Approximate values from a learned model for real and hypothetical materials:

[ML-r²SCAN+rVV10] Hf(0001)/rhombohedral trifluoride-structured AlF₃(112̄0) interface (remark: this method failed a lab check): ideal work of separation (W_sep) = 1.2 J m-2
[ML-RPBE] Mg4As3S in Cmmm, (010) surface: N adsorption energy (RPBE) = 1.0 eV
[ML-r²SCAN+rVV10] Li₂PbPuBr₈ in R3̄m, no. 166: hole eff. mass = 1.6 m_e
[ML-r2SCAN meta-GGA] Sc₂Pt/GaAs(100) metal-semiconductor junction: energy per unit interface area = -0.4 J m-2
[ML-r2SCAN meta-GGA] Hf–Al–Sr–Zr–O–N glass (14.5 at.% Hf, 12.7 at.% Al, 12.7 at.% Sr, 4 at.% Zr, 30.9 at.% O and 25.2 at.% N) (remark: a learned potential made the glass): static dielectric constant ε0 = 15
[ML-r²SCAN+rVV10 with HSE06 band edges] Os(0001)/β-YF3-structured YF₃(001) interface: n-type SBH = 4.5 eV
[ML-HSE06 hybrid DFT] KClF₂ in Cmcm, no. 63: predicted VBM–CBM gap = 4.5 eV
[ML-r²SCAN+rVV10] MoSSe monolayer (S side down) in contact with PtTe: unrelaxed separation energy per unit area = 0.3 J m-2
[ML-r²SCAN+rVV10] amorphous C57Si29B14 at 2.400 g/cm³ (remark: a learned potential made the glass): formation energy per atom = 0.4 eV atom⁻¹
[ML-r²SCAN+rVV10 with HSE06 band edges] HfSe₂ monolayer in contact with TiN(100) (remark: this method failed a lab check): n-type SBH = 0.1 eV
[ML-HSE06 hybrid DFT] Ge14H20O3Se in C2: predicted VBM–CBM gap = 3.1 eV
[ML-r2SCAN meta-GGA] Ca₃RhSi₃ in Cmcm, no. 63: K0 = 70 GPa